Surrogate-model predictions

a cubic SnF3(100)/pyrite-type PtAs2(100) stack was studied in ML-r²SCAN+rVV10, where its ideal work of separation equals 0.5 J/m².

Within ML-r²SCAN+rVV10, a hexagonal ScB2(11-20)/tetragonal Hf2Ge(101) stack is found to have an ideal work of separation of 3.2 J/m².

Tl(0001) in contact with YSi(010) was studied in ML-r²SCAN+rVV10 (remark: this method has passed no lab check, and failed one on pairs that react), where its ideal work of separation equals 1.3 J/m².

an orthorhombic Bi2TeO6(010)/tetragonal SnO(001) stack was studied in ML-r²SCAN+rVV10, where its ideal work of separation equals 1.39 J/m².

a B2 YbIn(100)/hexagonal TiB2(10-11) stack was studied in ML-r²SCAN+rVV10, where its ideal work of separation equals 2.17 J/m².

Within ML-r²SCAN+rVV10, Fe(110) in contact with corundum-type In2O3(01−12) (remark: this method failed a lab check: a work of adhesion's change between two substrates) is found to have an ideal work of separation of 2.49 J/m².

TiAl(101) in contact with PbF2(110) was studied in ML-r²SCAN+rVV10 (remark: this method failed a lab check: a work of adhesion's change between two substrates), where its ideal work of separation equals 1.31 J/m².

Within ML-r²SCAN+rVV10, an AlB2-type YbSi2(11-21)/tetragonal TaP(103) stack is found to have an ideal work of separation of 1.93 J/m².

Within ML-r²SCAN+rVV10, I4/mmm TiAl3(112) on P-3m1 Ni2In3(0001) is found to have an ideal work of separation of 2.05 J/m².

a cubic Pd16S7(110)/cubic Ir3Ge7(110) stack was studied in ML-r²SCAN+rVV10, where its ideal work of separation equals 2.89 J/m².

Within ML-r²SCAN+rVV10, a hexagonal Zr3Al3C5(0001)/orthorhombic Sb2Se3(100) stack (remark: this method failed a lab check: work of separation) is found to have an ideal work of separation of 1.51 J/m².

Within ML-r²SCAN+rVV10, P6/mmm LaCu2(0001) on Pm-3m CuAu3(111) is found to have an ideal work of separation of 2.57 J/m².

Within ML-r²SCAN+rVV10, I4/mcm Pt3Ge(101) on P63/mmc Ti2AlC(0001) is found to have an ideal work of separation of 5.19 J/m².

Within ML-r²SCAN+rVV10, a hexagonal WC(10-10)/rhombohedral Sb2Te3(0001) stack (remark: this method failed a lab check: work of separation) is found to have an ideal work of separation of 0.58 J/m².

Within ML-r²SCAN+rVV10, a trigonal MgO2H2(0001)/hexagonal GaN(10-10) stack is found to have an ideal work of separation of 1.13 J/m².

a hexagonal VB2(10-11)/orthorhombic FeSi2(110) stack was studied in ML-r²SCAN+rVV10 (remark: this method failed a lab check: work of separation), where its ideal work of separation equals 3.03 J/m².